rhodium(001)–osmium diboride (210) interface | ML-r2SCAN+rVV10 | film–substrate separation 1.19 Å